ML-r²SCAN gives BaSr13Ca2Sc3 (Pc, monoclinic) an elastic stiffness constant C12 of 9 GPa.